Compound; Symmetry; Case; Method; Remark; Valence band maximum below the vacuum level [eV]
F7Li2RbZn2(001) surface; #139; -; ML-r2SCAN; -; 6.2
GeO20Sm12(301) surface; #197; -; ML-r2SCAN; 4f levels left out; 5.4
B2O3(21-30) surface; #173; -; ML-r2SCAN+rVV10; -; 8.4
C11H11CuNO7(10-1) surface; #2; -; ML-r2SCAN+rVV10; -; 5.7
Mo3O12Sc2(10-1) surface; #15; -; ML-r2SCAN+rVV10; -; 8.3
Cs3F14O2Tl4V(001) surface; #15; -; ML-r2SCAN; -; 5.3
K2MgO6P2(01-12) surface; #166; -; ML-r2SCAN+rVV10; -; 4.7
Cs2Eu(CO3)2; Pmn21; (010) surface; ML-r2SCAN; -; 1.3
C5H4O2(120) surface; #33; -; ML-r2SCAN; -; 5.7
PrPtF7; P21/c; (11-3) surface; ML-r2SCAN; 4f levels left out; 8.0
AcEuAg2O4; P-3m1; (10-12) surface; ML-r2SCAN; -; 4.2
TeO2; Pbcn; (111) surface; ML-r2SCAN+D4; -; 6.1